Compound	Symmetry	Case	Method	Remark	Result
Si0.8125Ge0.1875–Si0.875Ge0.125 heterointerface on a (001) Si0.25Ge0.75 substrate	-	-	ML-HSE06 + SOC	this method failed a lab check	ΔE_c (Si0.875Ge0.125 relative to Si0.8125Ge0.1875) -0.05 eV
Ca3Au on 3C-SiC(001)	-	-	ML-r2SCAN with HSE06 band edges	this method failed a lab check	n-type Schottky barrier height 0.52 eV
Cu7Si2	P-3m1, no. 164	-	ML-r2SCAN, from the Fermi surface	-	mean plasma frequency 7.39 eV
BaAsS3	P2_1/c, no. 14	V(S)	ML-HSE06	further charges may be stable	(0/1+) level relative to the valence band maximum 0.50 eV
KLiGe2O5	P2_1, no. 4	-	ML-r2SCAN	-	total (electronic + ionic) dielectric constant 7.3
Ba4Y2ScPd5	I-43d, no. 220	(110) surface	ML-r2SCAN	-	E_vac − E_F 2.37 eV
ZnSnF4	P1, no. 1	-	ML-r2SCAN	without LO-TO splitting	highest phonon wavenumber at q = 0 (without LO–TO splitting) 496 cm-1
CrFePt6	Amm2, no. 38	neutral V(Fe), iron-rich environment	ML-r2SCAN	-	E_form 1.54 eV
Pd15GaGe4	P4/mmm, no. 123	-	ML-r2SCAN	-	formation enthalpy -0.38 eV per atom
Ba3Zn4Ga2	C2/m, no. 12	-	ML-r2SCAN	-	plasma energy 2.88 eV
MoSSe monolayer (S side down) supported on Ir (100)	-	-	ML-r2SCAN+rVV10 with HSE06 band edges	this method failed a lab check	n-type Schottky barrier height 0.75 eV
Cs2MnSe2	P4_2/m, no. 84	-	ML-r2SCAN+rVV10	-	m_e* 0.52 m_e
amorphous La80Zr20 oxynitride with 30% N	-	-	ML-r2SCAN with HSE06's shift	a learned potential made the glass; this method failed a lab check	estimated optical band gap E_g from the Tauc plot 3.07 eV
Ag8GaCd4	P6/mmm, no. 191	-	ML-r2SCAN	-	plasma energy 6.29 eV
Pb(CoO)2(PO4)2	Fdd2, no. 43	lead vacancy hopping, ion charge: 2, path: the easiest	ML-r2SCAN+U on a learned potential's paths	-	E_m 2.14 eV
Zr2In2C3O12	C2/m, no. 12	-	ML-r2SCANh	without LO-TO splitting	highest phonon wavenumber at q = 0 (without LO–TO splitting) 1522 cm-1
MoNiN2	P6_3/mmc, no. 194	(0001) surface	ML-RPBE	-	energy of nitrogen adsorption with the revised Perdew–Burke–Ernzerhof (RPBE) functional 0.95 eV
SrZrO3/SrSnO3 on NdScO3(001)	-	-	an ML model of a dielectric-dependent hybrid + SOC	this method failed a lab check	ΔE_v (SrZrO3 relative to SrSnO3) 0.15 eV
Na2Mg3AlGa3	Imm2	-	ML-r2SCAN	-	plasma energy 4.65 eV
PdSn/AlGaN2 (10-10) Schottky contact	-	-	ML-r2SCAN	-	interfacial energy 2.00 J/m^2
Ge0.875Sn0.125–Si0.25Ge0.625Sn0.125 heterointerface on a (001) Ge substrate	-	-	ML-HSE06 + SOC	this method failed a lab check	ΔE_v (Ge0.875Sn0.125 relative to Si0.25Ge0.625Sn0.125) 0.23 eV
PbMg8Si7Br48	P1, no. 1	(10-2) surface	ML-r2SCAN	-	E_surf 0.07 J/m^2
NbAsO4	Pnna, no. 52	(010) surface	ML-r2SCAN	-	ionization potential (IP) 6.81 eV
amorphous SiWOx (Si:W = 79:21)	-	-	ML-r2SCAN with HSE06's shift	a learned potential made the glass; this method failed a lab check	estimated optical band gap E_g from the Tauc plot 4.71 eV